Compound  Space group  Functional  ε″ (interband, 2 eV)
Zr2AgGe2  C2/m  ML-r2SCAN  20